Surrogate-model predictions

Q: What does surrogate r2SCAN+rVV10 give for YPO4(100) [I4_1/amd] deposited on HfGeO4(112) [I4_1/a]?
A: The work of separation is 2.04 J/m2.

Q: What does surrogate r2SCAN+rVV10 give for InTe(100) [Fm-3m] deposited on Sc2O2S(0001) [P6_3/mmc] (remark: this method failed a lab check: work of separation)?
A: The work of separation is 0.33 J/m2.

Q: What does surrogate r2SCAN+rVV10 give for Co(0001) on MoB(110) (α-MoB structure) (remark: this method has passed no lab check, and failed one on pairs that react)?
A: The work of separation is 4.13 J/m2.

Q: What does surrogate r2SCAN+rVV10 give for Fm-3m Au(100) on Im-3m Li(111)?
A: The work of separation is 2.86 J/m2.

Q: What does surrogate r2SCAN+rVV10 give for B(01-12) [R-3m] deposited on KI(100) [Fm-3m]?
A: The work of separation is 0.53 J/m2.

Task: estimate the surrogate r2SCAN+rVV10 result for Fm-3m NiSi2(111) on I4/mmm WSi2(110).
Answer: work of separation 2.62 J/m2

Task: estimate the surrogate r2SCAN+rVV10 result for SrPd2(100) [Fd-3m] deposited on Li3As(0001) [P6_3/mmc] (remark: this method failed a lab check: work of separation).
Answer: work of separation 1.21 J/m2

Task: estimate the surrogate r2SCAN+rVV10 result for MoC(10-11) [P-6m2] deposited on RuAl(111) [Pm-3m].
Answer: work of separation 5.14 J/m2

Q: What does surrogate r2SCAN+rVV10 give for Pnma GdAlO3(100) on R-3c RhF3(01-12)?
A: The work of separation is 2.43 J/m2.

Task: estimate the surrogate r2SCAN+rVV10 result for Cmc21 WP2(010) on Cmcm TaB(010).
Answer: work of separation 3.91 J/m2

Q: What does surrogate r2SCAN+rVV10 give for Cmcm LaRh(010) on C2/m TaAs2(20-1)?
A: The work of separation is 1.96 J/m2.

Task: estimate the surrogate r2SCAN+rVV10 result for Al3Sc(111) on InTaO4(010) (remark: this method failed a lab check: a work of adhesion's change between two substrates).
Answer: work of separation 2.02 J/m2

Task: estimate the surrogate r2SCAN+rVV10 result for MoO2(100) [P2_1/c] deposited on SmRh(111) [Pm-3m].
Answer: work of separation 2.91 J/m2

Q: What does surrogate r2SCAN+rVV10 give for NiSi2(111) [Fm-3m] deposited on Co(0001) [P6_3/mmc]?
A: The work of separation is 3.45 J/m2.

Task: estimate the surrogate r2SCAN+rVV10 result for Ta3B2(111) [P4/mbm] deposited on RbHoO2(10-11) [R-3m] (remark: this method failed a lab check: work of separation).
Answer: work of separation 1.75 J/m2

Q: What does surrogate r2SCAN+rVV10 give for Ru5Si3(010) [Pbam] deposited on ScGe2(010) [Cmcm]?
A: The work of separation is 3.79 J/m2.

Q: What does surrogate r2SCAN+rVV10 give for VTc(110) [Pm-3m] deposited on BaBiO3(10-1) [C2/m] (remark: this method failed a lab check: work of separation)?
A: The work of separation is 3.72 J/m2.

Q: What does surrogate r2SCAN+rVV10 give for CaWO4(101) [I4_1/a] deposited on BAs(110) [F-43m]?
A: The work of separation is 0.4 J/m2.

Q: What does surrogate r2SCAN+rVV10 give for I41/amd YSi2(001) on Fm-3m Co2MnGa(110)?
A: The work of separation is 3.27 J/m2.

Task: estimate the surrogate r2SCAN+rVV10 result for TmMg(100) [Pm-3m] deposited on SrHfO3(010) [Pnma] (remark: this method failed a lab check: work of separation).
Answer: work of separation 1.91 J/m2

Q: What does surrogate r2SCAN+rVV10 give for P63/mmc Co(10-11) on P6/mmm TiB2(10-11)?
A: The work of separation is 4.22 J/m2.

Task: estimate the surrogate r2SCAN+rVV10 result for I-43d Y2C3(100) on Pm-3m Ti3AlC(100).
Answer: work of separation 3.02 J/m2

Q: What does surrogate r2SCAN+rVV10 give for CrB(111) [Cmcm] deposited on SrP(10-10) [P-62m] (remark: this method failed a lab check: work of separation)?
A: The work of separation is 2.17 J/m2.

Q: What does surrogate r2SCAN+rVV10 give for Ccce AuSn4(110) on P63/mmc AuSn(10-11)?
A: The work of separation is 1.2 J/m2.

Q: What does surrogate r2SCAN+rVV10 give for NiS(02-21) [R3m] deposited on Sn2S3(001) [Pnma] (remark: this method failed a lab check: work of separation)?
A: The work of separation is 0.52 J/m2.

Q: What does surrogate r2SCAN+rVV10 give for MoO2(100) [P4_2/mnm] deposited on NdPt2(110) [Fd-3m]?
A: The work of separation is 2.09 J/m2.

Q: What does surrogate r2SCAN+rVV10 give for Pnma GeS(001) on P2/c InTaO4(010)?
A: The work of separation is 0.48 J/m2.

Task: estimate the surrogate r2SCAN+rVV10 result for Nb3Te4(10-10) [P6_3/m] deposited on NbGa3(001) [I4/mmm].
Answer: work of separation 1.45 J/m2

Task: estimate the surrogate r2SCAN+rVV10 result for Co(10-11) [P6_3/mmc] deposited on LiCl(100) [Fm-3m] (remark: this method failed a lab check: work of separation).
Answer: work of separation 0.43 J/m2

Task: estimate the surrogate r2SCAN+rVV10 result for V3B4(110) [Immm] deposited on NiSb2(010) [Pnnm].
Answer: work of separation 2.05 J/m2

Task: estimate the surrogate r2SCAN+rVV10 result for HfMo2(110) [Fd-3m] deposited on Ir3Si(001) [I4/mcm].
Answer: work of separation 6.05 J/m2

Task: estimate the surrogate r2SCAN+rVV10 result for Tc(10-10) [P6_3/mmc] deposited on MgAg(100) [Pm-3m].
Answer: work of separation 2.82 J/m2